Output of a DFT surrogate for known or invented materials (not calculations)

According to ML-r²SCAN+rVV10, a (102)-oriented surface of HgLaSb$_2$ [Pbcm, #57] has a surface energy per unit area of 0.76 J m⁻².
At the ML-r²SCAN+rVV10 level, amorphous As$_{63}$Te$_{37}$ (remark: a learned potential made the glass) shows a mass density of 5.22 g/cm^3.
According to ML-r²SCAN+rVV10, ZnBi$_2$O$_4$ [P2$_1$/c, #14] has a shear modulus G of 23.3 GPa.
At the ML-r²SCAN level, ScIr on Ge(001) shows an interface energy of 0.69 J m⁻².
According to ML-r²SCAN, Th2Ti5Ni4Sb3P5 [P-3] has a room-temperature resistivity of 79 μΩ·cm.
At the ML-HSE level, FeOHBr [C2/m, #12] shows an ion-clamped dielectric constant of 3.48.
At the ML-r²SCAN level, Mg vacancy in MgO [Fm-3m] (remark: further charges may be stable) shows a (1-/0) acceptor level above the valence band of 0.92 eV.
According to ML-r²SCAN, CuGa2 on InAs(001) has an interface energy of 0.63 J m⁻².
At the ML-r²SCAN level, a Eu/Ge (111) Schottky contact shows an interface energy of -2.12 J m⁻².
At the ML-r²SCAN+rVV10 level, Be(NO$_3$)$_2$·4H$_2$O [I$\bar{4}$2d, #122] shows an electron effective mass m* of 11.5 m_e.
At the ML-r²SCAN+rVV10 level, P3121 BeF2(10-10) on C2/c BiVO4(010) (remark: this method failed a lab check) shows an ideal work of separation of 1.44 J m⁻².
According to ML-r²SCANh, PaCa$_4$LiF$_{14}$ [P$\bar{1}$, #2] (remark: without LO-TO splitting) has a highest phonon wavenumber at q = 0 (without LO–TO splitting) of 548 cm^-1.
At the ML-r²SCAN+rVV10 level, 1L PtSe$_2$ contacted by Au (100) shows a work of adhesion W$_{adh}$ for rigid separation of 0.90 J m⁻².
According to ML-r²SCAN, TiSn6O12 [R-3] has a shear modulus G of 51 GPa.
According to ML-vdW-DF-cx, Ga6Te5Se [C2] has a ΔH$_f$ of -0.30 eV atom⁻¹.
According to ML-r²SCAN with HSE06 band edges, the Mn$_{\mathrm{O}}$ defect in ZnBa$_2$Si$_2$O$_7$ [C2/c, #15] (at the allowed chemical potentials that minimize its formation energy) (remark: further charges may be stable) has a formation energy with the Fermi level at midgap of 3.00 eV.